compound & symmetry & system & theory & remark & result \\
\hline
film of hexagonal Ti$_2$AlC (0001) on perovskite YScO$_3$ (110) & - & - & ML-r²SCAN+rVV10 with HSE06 band edges & this method failed a lab check & electron barrier height 1.8 eV \\
PtGa2 on GaN(10-10) & - & - & ML-r²SCAN with HSE06 band edges & this method failed a lab check & electron barrier height 1.2 eV \\
C30H46 & P-1 & - & ML-r2SCAN & - & effective mass of a hole (m*$_h$) 7 mₑ \\
film of monoclinic Pt$_5$Se$_4$ (001) on tetragonal Zr$_3$GeO$_8$ (101) & - & - & ML-r²SCAN+rVV10 with HSE06 band edges & this method failed a lab check & electron barrier height 3.1 eV \\
(11$\bar{1}$) Cs$_2$KZrSF$_5$ surface & C2/c & from the bulk band edges & ML-HSE06 & - & VBM depth below vacuum 5.0 eV \\
Ca (111)/MoO$_2$ (010) interface & - & - & ML-r²SCAN+rVV10 & this method failed a lab check & work of separation 2.7 J/m² \\
BeGe$_4$Se$_2$ & R$\bar{3}$m & - & ML-r²SCAN+rVV10 & - & bulk modulus K 54 GPa \\
Y$_6$SiAl$_2$Te$_3$ & C2/m & - & ML-r²SCAN+rVV10 & - & predicted VBM–CBM gap 0.0 eV \\
Y$_{21.7}$P$_{7.8}$Si$_{6.1}$O$_{64.3}$ glass & - & - & ML-r²SCAN with HSE06's shift & a learned potential made the glass; this method failed a lab check & predicted E$_{Tauc}$ 6.2 eV \\
rhombohedral BaSiF$_6$ (11$\bar{2}$0) on top of orthorhombic BaTiO$_3$ (010) & - & - & ML-r²SCAN+rVV10 with HSE06 band edges & - & VBO (BaSiF$_6$ − BaTiO$_3$) -3.3 eV \\
ordered ZnSe$_{0.75}$Te$_{0.25}$ & Pbam & migration of the Te interstitial, path: the easiest & ML-r²SCAN on a learned potential's paths & - & diffusion energy barrier 0.3 eV \\
Tl2HgCl4 & P21/m & - & ML-r²SCAN+rVV10 & - & conduction-band effective mass 0.8 mₑ \\
δ-NbN (100) on orthorhombic Hf$_3$AlN (021) & - & - & ML-r²SCAN+rVV10 & this method failed a lab check & work of separation 3.2 J/m² \\
Sc$_4$ZnSeS$_2$ & P$\bar{4}$ & - & ML-r2SCAN & - & E$_{form}$ -1.5 eV/atom \\
Ca2ZnSb2 & C2/m & - & ML-r2SCAN & - & predicted VBM–CBM gap 0.1 eV \\
CdGaON & Pca2$_1$ & - & ML-HSE06 & - & ε$_∞$ 5.1 \\
gallium-arsenic-sulfur glass (11 at.% Ga, 15 at.% As and 74 at.% S) & - & - & ML-HSE06 & a learned potential made the glass & predicted E$_g$ (without band tails) 2.4 eV \\
Hf$_{23.4}$Y$_{5.4}$Ta$_{4.7}$O$_{66.6}$ glass & - & - & ML-r²SCAN+rVV10 & a learned potential made the glass & elastic modulus (E) 138 GPa \\
FrCrGeO$_4$ & Pm & - & ML-r²SCAN+U & - & conduction-band effective mass 0.7 mₑ \\
(311) Pt$_3$BrI$_4$ surface & P$\bar{4}$3m & - & ML-r²SCAN+rVV10 & - & specific surface energy 0.2 J/m² \\
GaS & P6$_3$/mmc & N$_{\mathrm{S}}$ & ML-r²SCAN+rVV10 with HSE06 band edges & further charges may be stable & transition level ε(0/-) measured from the VBM 0.6 eV \\
CdAl$_4$O$_7$ & C2/c & Al–Cd exchange defect, charge: 0 & ML-r2SCAN & - & antisite pair formation energy (nearby sites) 2.5 eV \\
CaNb$_2$O$_6$ & C2/m & temperature: 300 K & ML-r2SCAN & - & lattice thermal conductivity without isotope scattering 7 W/mK \\
Ba$_7$Sc$_7$F$_{34}$ & C2/m & - & ML-HSE06 & - & predicted VBM–CBM gap 0.1 eV \\